Estimates for ideal, clean interfaces

{"formula": "I-4 Ni₃P (110) covered by P-3m1 Ni₂In₃ (0001)", "xc": "ML-predicted r2SCAN+rVV10", "ideal work of separation (W_sep) [J/m²]": 2.1}
{"formula": "Im-3m Cr (110) covered by P4/mbm Mo₃B₂ (110)", "xc": "ML-predicted r2SCAN+rVV10", "ideal work of separation (W_sep) [J/m²]": 5.1}
{"formula": "Fm-3m NdSb (100) covered by Fm-3m ScS (100)", "xc": "ML-predicted r2SCAN+rVV10", "ideal work of separation (W_sep) [J/m²]": 0.6}
{"formula": "C2/m HgCdO₂ (11-1) covered by P4₂/mnm GeO₂ (110)", "xc": "ML-predicted r2SCAN+rVV10", "ideal work of separation (W_sep) [J/m²]": 1.2}
{"formula": "F-43m TiNiSn (100) covered by I4/mmm TiAl₃ (001)", "xc": "ML-predicted r2SCAN+rVV10", "remark": "this method failed a lab check: work of separation", "ideal work of separation (W_sep) [J/m²]": 3.2}
{"formula": "P6₃/mmc Pt₂Si₃ (0001) covered by P6₃/mcm Zr₅Ge₃ (0001)", "xc": "ML-predicted r2SCAN+rVV10", "ideal work of separation (W_sep) [J/m²]": 3.2}
{"formula": "C2/m Ni3Sn4(100) on Fm-3m DyH2(111)", "xc": "ML-predicted r2SCAN+rVV10", "ideal work of separation (W_sep) [J/m²]": 2.1}
{"formula": "I4₁/amd BaCu₂O₂ (100) covered by P-6m2 WN (10-10)", "xc": "ML-predicted r2SCAN+rVV10", "remark": "this method failed a lab check: work of separation", "ideal work of separation (W_sep) [J/m²]": 1}
{"formula": "P-3m1 Ti₂O (0001) covered by Im-3m Mo (110)", "xc": "ML-predicted r2SCAN+rVV10", "ideal work of separation (W_sep) [J/m²]": 5.7}
{"formula": "Im-3m Nb(111) on I41/amd YSi2(001)", "xc": "ML-predicted r2SCAN+rVV10", "ideal work of separation (W_sep) [J/m²]": 4.1}
{"formula": "P6₃mc InN (0001)A covered by P6₃/mmc Be (10-10)", "xc": "ML-predicted r2SCAN+rVV10", "remark": "this method failed a lab check: work of separation", "ideal work of separation (W_sep) [J/m²]": 3.1}
{"formula": "P63mc ZnO(10-10) on Pnma LaBO3(101)", "xc": "ML-predicted r2SCAN+rVV10", "ideal work of separation (W_sep) [J/m²]": 1.1}
{"formula": "I4₁/a CaZnF₄ (112) covered by P6₄22 TaSi₂ (10-10)", "xc": "ML-predicted r2SCAN+rVV10", "remark": "this method failed a lab check: work of separation", "ideal work of separation (W_sep) [J/m²]": 1.5}
{"formula": "I-42m Cu₂CdSnTe₄ (001) covered by I4/mmm Sr₄P₂O (101)", "xc": "ML-predicted r2SCAN+rVV10", "ideal work of separation (W_sep) [J/m²]": 1}
{"formula": "F-43m ZnS (110) covered by Fd-3m NdPt₂ (100)", "xc": "ML-predicted r2SCAN+rVV10", "remark": "this method failed a lab check: work of separation", "ideal work of separation (W_sep) [J/m²]": 1.7}
{"formula": "R-3m Sb₂Te₃ (0001) covered by Fm-3m Rh₂P (110)", "xc": "ML-predicted r2SCAN+rVV10", "remark": "this method failed a lab check: work of separation", "ideal work of separation (W_sep) [J/m²]": 1.2}